Machine-learning estimates, not calculations

ML-estimated r2SCAN+rVV10 gives an OsAl$_2$(001)/CsICl$_2$(01$\bar{1}$2) junction an ideal work of separation (W$_{sep}$) of 1.55 J m⁻².